Calculated results with some random noise added

formula, space group, case, method, remark, result
monoclinic ZrO2, -, Hf_Zr-La_Zr pair, approximate HSE06, -, Fermi-level-dependent binding energy at the conduction band's bottom 0 eV
3C-SiC, -, -1 state of interstitial Br atoms, approximate r2SCAN, "The final single points moved r2SCAN's barrier by -0.14 eV, so it depends on the k-points, or on which electronic state a run finds", hopping barrier for long-range diffusion (in all three dimensions) 1.37 eV
wurtzite AlN, P63mc, Be on Al's site next to C on N's site, approximate HSE06, -, fixed-charge binding energy (q = -1) 0.41 eV
hexagonal La2O3, P-3m1, vacant O site with the Zr_La substitutional defect as its nearest neighbour, approximate HSE06, -, defect-pair binding energy for Zr_La(-1) + v_O(-2) → Zr_La–v_O(-3) 0.75 eV
polar orthorhombic HfO2, -, nearest-neighbor pair of titanium at a hafnium site and a strontium atom occupying a hafnium site, approximate HSE06, -, fixed-charge binding energy (q = -2) 0.6 eV
zinc-blende SiGe, -, "Sb_Si substitutional defect and the Ga_Si substitutional defect side by side, an ordered alloy", approximate HSE06, -, binding energy associated with Ga_Si(-1) + Sb_Si(+1) → Ga_Si–Sb_Si(0) 0.63 eV
wurtzite GaN, -, vacancy left by a missing N atom paired with the Fe-on-Ga substitution at nearest-neighbour distance, approximate HSE06, -, binding energy of the neutral pair 1.78 eV
YOF, R-3m, "-3 state of In_Y + V_Y complex, rhombohedral", approximate HSE06, -, diffusion barrier (within the (0 0 1) plane) 3.48 eV